formula & symmetry & method & predicted absorption edge offset above E$_{g}$ [eV] \\
\hline
tetragonal MnBa$_{2}$O$_{3}$F & P4/nmm & ML-r²SCAN+U shifted to the HSE06 gap & 0.286 \\
trigonal CrGdSO$_{6}$ & P$\bar{3}$1c & ML-r²SCAN+U shifted to the HSE06 gap & 0.081 \\
monoclinic C$_{7}$H$_{4}$CoO$_{2}$S & C2/c & ML-r²SCAN+rVV10 shifted to the HSE06 gap & 0.057 \\
monoclinic ZnLiKP$_{2}$O$_{7}$ & P2$_{1}$/c & ML-r²SCAN shifted to the HSE06 gap+SOC & 0.687 \\